Estimates, from a fitted model

# ML-estimated band gap [electron volts]; ML-estimated high-frequency permittivity; ML-estimated Debye temperature θ_D [K]; ML-estimated relative permittivity; ML-estimated atomic volume [Å³/atom]
AsCs3Se15Ta2Ti3 | 0.87 7.4 170 22.4 28
GdNaS4Si | 3.66 5.0 260 11.6 23
Ga5RbSe12Zn4 | 2.42 5.9 230 9.7 25
Pb2.6Si0.4O4 | 2.80 5.01 200 24.5 17.3
AgGaS6Si2 (No. 43) | 3.09 5.3 270 8.4 22
Sb2Se0.98S2.02 | 1.36 13.8 200 87 25
AlLiS2 | 4.84 4.00 420 6.7 19.7
AlAs2In | 1.56 9.5 300 12.3 25
GaK3P2 | 1.48 5.4 230 10.3 30
Ag2S4TlV | 1.43 6.6 160 11.4 24
Dy10Er9S27 | 2.33 6.6 280 18.3 22
La0.95Sm0.05MnPO (No. 129) | 1.00 8.1 290 19.3 17.8
KNiSe3Zr | 0.55 9.2 200 27.8 24
BaSb1.96As0.04S4 | 1.97 7.1 190 25.0 27
CdIn2Se3.5Te0.5 (No. 121) | 1.50 6.8 180 10.7 29
Li1.35Cu0.65ZnSnS4 | 2.02 5.3 310 8.7 21
CaNb2Au3O3F15 | 2.97 2.70 200 6.2 15.2
Fe0.06Cr1.94O3 (No. 167) | 2.87 5.8 690 13.3 9.6
B3GdMg4O10 | 6.34 2.91 620 9.0 10.2
Pr0.36Ga1.64HgSe4 | 1.95 7.3 200 13.6 26
B3CsSb2Se10 (No. 88) | 1.91 6.4 160 13.1 27
K0.9Na2.1SmAs2S8 | 2.29 4.50 220 10.4 25
Ge0.2Te0.4Pb0.8Se0.6 | 0.34 23.1 170 178 29
Ba0.2Cs0.8Fe2Se3 (No. 63) | 0.60 6.5 170 12.0 27